# Surrogate-model predictions

Task: estimate the ML-r²SCAN+rVV10 result for N26H37ClO6SSi (P1).
Answer: average electron effective mass 2.58 m₀

Q: What does ML-r2SCAN meta-GGA give for WPtRaO6 (P312, no. 149)?
A: The average electron effective mass is 2.42 m₀.

Q: What does ML-r²SCAN+rVV10 give for C20H18N4 (P-1, no. 2)?
A: The average electron effective mass is 4.6 m₀.

Q: What does ML-r²SCAN+rVV10 give for CdRb2Br2Cl2 (I4/mmm, no. 139)?
A: The average electron effective mass is 0.46 m₀.

Task: estimate the ML-r²SCAN+rVV10 result for HfBi2S5 (Pnma, no. 62).
Answer: average electron effective mass 0.61 m₀

Task: estimate the ML-r2SCAN meta-GGA result for Yb2O5C (C2, no. 5).
Answer: average electron effective mass 39 m₀

Q: What does ML-r2SCAN meta-GGA give for AgAsS (Pnma, no. 62)?
A: The average electron effective mass is 0.33 m₀.

Task: estimate the ML-r²SCAN+rVV10, without spin-orbit coupling, over all directions result for OsK5I3NCl5 (Pnma, no. 62).
Answer: average electron effective mass 7.9 m₀

Task: estimate the ML-r²SCAN+U result for ZrNiLaO6 (C2, no. 5).
Answer: average electron effective mass 9.0 m₀

Task: estimate the ML-r2SCAN meta-GGA result for Be2BO3Cl (R-3c, no. 167).
Answer: average electron effective mass 0.58 m₀

Task: estimate the ML-r2SCAN meta-GGA result for Sn2GaAl2AcO8 (P1, no. 1).
Answer: average electron effective mass 0.78 m₀

Task: estimate the ML-HSE06 with spin-orbit coupling where it matters, over all directions result for AlZnAgSe3 (Cm, no. 8).
Answer: average electron effective mass 0.174 m₀

Task: estimate the ML-r²SCAN+U result for Ca3ScMo2O9 (Cm).
Answer: average electron effective mass 2.59 m₀

Q: What does ML-r²SCAN+rVV10 give for C4H7CdN3O6Te (P-1, no. 2)?
A: The average electron effective mass is 7.9 m₀.

Task: estimate the ML-r²SCAN+U result for PuK2F6 (Immm, no. 71).
Answer: average electron effective mass 21.0 m₀

Q: What does ML-r2SCAN meta-GGA give for neodymium oxysulphide (Nd2O2S) (P-3m1, no. 164)?
A: The average electron effective mass is 0.68 m₀.

Task: estimate the ML-r²SCAN+U result for RhCoSrO4 (Imma, no. 74).
Answer: average electron effective mass 2.05 m₀

Q: What does ML-r2SCAN meta-GGA give for GaY4N5 (Cmc2_1, no. 36)?
A: The average electron effective mass is 0.43 m₀.

Task: estimate the ML-r²SCAN+rVV10, without spin-orbit coupling, over all directions result for YSe2AsO9 (C2/c).
Answer: average electron effective mass 1.38 m₀

Task: estimate the ML-r²SCAN+U result for MoTiCrO6 (C2/c, no. 15).
Answer: average electron effective mass 1.70 m₀

Q: What does ML-r²SCAN+U give for CrNdAsO6 (P4_2nm, no. 102)?
A: The average electron effective mass is 7.8 m₀.

Q: What does ML-r²SCAN+U give for WFe2Pb3O9 (P-3m1, no. 164)?
A: The average electron effective mass is 3.5 m₀.

Q: What does ML-r2SCAN meta-GGA give for YLuO2S (P3m1, no. 156)?
A: The average electron effective mass is 0.72 m₀.

Q: What does ML-r²SCAN+rVV10 give for C16H12FIO3S (P-1)?
A: The average electron effective mass is 7.5 m₀.